Approximate values from a learned model for possibly hypothetical materials (not simulated directly).

crystal  symmetry  theory  interband contribution to ε2 at 3 eV
Ga4Cu4Ca3  I-43m  ML-r2SCAN meta-GGA  8.6
AmCa6C6N3  C2/m  ML-r2SCAN meta-GGA  2.19
TeOs3  P-3m1  ML-r2SCAN meta-GGA  20.5
Ni4Co6TbB5  P1  ML-r2SCAN meta-GGA  12.8
Ga2Ti  C2/m  ML-r2SCAN meta-GGA  19.1
Rh3Mg3Ge  R-3m  ML-r2SCAN meta-GGA  10.0
Zn11In3  Immm  ML-r2SCAN meta-GGA  6.96
Li2Cu2IrNi2  C2/m  ML-r2SCAN meta-GGA  11.4
Al14ZnSi  Amm2  ML-r2SCAN meta-GGA  5.56
Sc8Co7Sn4IrC4  P2  ML-r2SCAN meta-GGA  14.2
Au2Mg3Sr2  C2/m  ML-r2SCAN meta-GGA  4.71
Li2PdIn  P4mm  ML-r2SCAN meta-GGA  5.33
Ni5Mn3CeSb7  P4/nmm  ML-r2SCAN meta-GGA  12.1
Au7Al15Ti14Sc3  P4/mbm  ML-r2SCAN meta-GGA  12.5
La8Nb3TaBe4  R-3m  ML-r2SCAN meta-GGA  12.2
CPtSi  Pnma  ML-r2SCAN meta-GGA  9.8